CaHfN2 [P4/nmm], Hf on Ca's site, in the growth that favours it most by ML-r2SCAN with HSE06 band edges (remark: further charges may be stable) => defect formation enthalpy with the Fermi energy at midgap -0.39 eV